Estimates for ideal, clean interfaces

Within estimated r²SCAN+rVV10, tetragonal Ti5Se4(100)/hexagonal SrPd5(11-21) is found to have a work of separation of 1.9 J/m².
R-3m KTbS2(0001) on I4/mmm Th2N2Te(101) was studied in estimated r²SCAN+rVV10, where its work of separation equals 0.92 J/m².
Within estimated r²SCAN+rVV10, P21/m MoTe2(001) on I4/m Nb5Se4(100) is found to have a work of separation of 0.2 J/m².
Within estimated r²SCAN+rVV10, rutile-type RuO2(110)/rhombohedral TlSbTe2(0001) (remark: this method failed a lab check: work of separation) is found to have a work of separation of 0.58 J/m².
Within estimated r²SCAN+rVV10, orthorhombic Ca2SiO4(100)/tetragonal BaTiO3(110) is found to have a work of separation of 1.11 J/m².
Within estimated r²SCAN+rVV10, Fm-3m ThP(100) on Pnma SrSnO3(010) (remark: this method failed a lab check: work of separation) is found to have a work of separation of 2.64 J/m².
Within estimated r²SCAN+rVV10, Pm-3m YPd3(100) on Pnma LaYO3(100) (remark: this method failed a lab check: work of separation) is found to have a work of separation of 1.55 J/m².
Within estimated r²SCAN+rVV10, hexagonal Mg(10-10)/cubic HfW2(110) is found to have a work of separation of 2.94 J/m².
cubic TbHg(100)/cubic MgSe(100) was studied in estimated r²SCAN+rVV10 (remark: this method failed a lab check: work of separation), where its work of separation equals 1.26 J/m².
cubic ZrRu(110)/cubic PbTiO3(100) was studied in estimated r²SCAN+rVV10 (remark: this method failed a lab check: work of separation), where its work of separation equals 2.33 J/m².
Within estimated r²SCAN+rVV10, TiSi2(001) (Cmcm)/hexagonal Ru(10-11) is found to have a work of separation of 4.81 J/m².
Within estimated r²SCAN+rVV10, cubic ZrRh3(100)/cubic C(111) (remark: this method failed a lab check: work of separation) is found to have a work of separation of 5.19 J/m².
hexagonal Nb2GaC(0001)/trigonal Ni2In3(10-10) was studied in estimated r²SCAN+rVV10, where its work of separation equals 3.94 J/m².
Within estimated r²SCAN+rVV10, cubic TiRu(111)/tetragonal TiAlN2(001) [rock salt (100)] is found to have a work of separation of 3.3 J/m².
Within estimated r²SCAN+rVV10, trigonal Pr2O2S(01-11)/trigonal Sm2O2S(01-11) is found to have a work of separation of 1.69 J/m².
Within estimated r²SCAN+rVV10, cubic TmMg(100)/cubic LiCl(100) (remark: this method failed a lab check: work of separation) is found to have a work of separation of 0.67 J/m².